The following values are all machine-learning estimates of the named functional's results, rather than calculations or measurements. Some random noise has been added.

Going by ML-DFT-HSE06, the E$_b$ (neutral defects, > 0 is attractive) for a substitutional Au impurity at the Zn site next to interstitial vanadium in zinc-blende ZnS (#216) should be 3.9 eV.
ML-DFT-HSE06 puts the Eb (energy cost of separating the pair) for neutral pair from neutral constituents for a Si–F defect pair (Si_Sn–F_O) in tetragonal SnO at 0.36 eV.
Entry for the complex formed by an aluminum interstitial defect and a hafnium interstitial defect (Alᵢ–Hfᵢ) in ZnSe: ML-DFT-HSE06 association energy (neutral pair from neutral constituents, isolated defects minus complex) = about 1.3 eV.
ML-DFT-HSE06 predicts the pair binding energy (neutral pair from neutral constituents, energy cost of separating the pair) for a Ta–P defect pair (Ta_i–P_B) in BN (F-43m) to be about 0.37 eV.
At the ML-DFT-HSE06 level, the binding energy of the complex for neutral pair from neutral constituents (isolated defects minus complex) for a vanadium interstitial defect adjacent to a vacant titanium site in rutile titanium dioxide is 8.6 eV.
For the Cr<sub>Zn</sub>–Te<sub>O</sub> complex in wurtzite ZnO, the ML-DFT-HSE06 binding energy (positive if they attract) (between neutral defects) is about 0.0 eV.
Checked the ML-DFT-HSE06 binding energy (positive if they attract) (between neutral defects) for the Ag_i-Pt_i complex in cuprite (red copper oxide) and got 1.8 eV.
Evaluating the E_b (neutral defects, positive means attraction) for the Fe_Al–Va_O pair in θ-Al2O3 with ML-DFT-HSE06 gives about 1.2 eV.
Q: What is the ML-DFT-HSE06 binding energy (positive if they attract) (between neutral defects) for the complex formed by an interstitial Fe atom and a Ni dopant on a Zr site (Fe_i–Ni_Zr) in monoclinic ZrO2? A: 5.7 eV.
ML-DFT-HSE06 puts the binding energy (positive if they attract) (between neutral defects) for a vacancy of Cu next to interstitial Cl in Cu2O (Pn-3m) at 1.4 eV.
In this work, the E_b (neutral pair from neutral constituents, > 0 is attractive) for the gold-aluminum pair (Au_i–Al_i) in alpha-Al2O3 at the ML-DFT-HSE06 level is 3.05 eV.
If you need the binding energy (positive if they attract) (between neutral defects) for the Pt_i-Te_P associate in GaP, ML-DFT-HSE06 gives 0.5 eV.
Using ML-DFT-HSE06, we find that the binding energy (positive if they attract) (between neutral defects) for a Ru_Al-Agᵢ pair in B3 aluminium arsenide is 1.53 eV.
For a defect pair of Ti in an interstitial position and a Mg-for-Zn substitution in wurtzite zinc oxide, we find the ML-DFT-HSE06 E_bind (positive means attraction) for neutral defects to be 0.4 eV.
ML-DFT-HSE06 complex binding energy (energy released on pairing) for neutral pair from neutral constituents for Bi on O's site next to Sb on O's site in alpha-quartz GeO2 (P3121): 0.33 eV.
